Machine-learning estimates, not calculations

| Compound | Functional | Remark | Work of separation (WoS) [J m⁻²] |
|---|---|---|---|
| Fm-3m CsF(110) on I4/mmm Ba2SnO4(001) | estimated r²SCAN+rVV10 | - | 0.53 |
| tetragonal CdSnAs2(100)/tetragonal CuAlTe2(001) stack | estimated r²SCAN+rVV10 | - | 1.49 |
| Fm-3m Co2FeAl(111) on Cmcm YSi(111) | estimated r²SCAN+rVV10 | - | 3.48 |
| hexagonal La(0001)/tetragonal Zr2Si(101) stack | estimated r²SCAN+rVV10 | - | 2.55 |
| hexagonal SrPd5(11-21)/hexagonal Co(10-11) stack | estimated r²SCAN+rVV10 | - | 2.89 |
| I-42d CdGeAs2(110) on P213 FeSi(100) | estimated r²SCAN+rVV10 | - | 1.94 |
| hexagonal Ta4AlC3(0001)/hexagonal BeO(0001)A stack | estimated r²SCAN+rVV10 | this method failed a lab check: work of separation | 2.88 |
| cubic TiC(100)/trigonal NiTe2(0001) stack | estimated r²SCAN+rVV10 | - | 0.65 |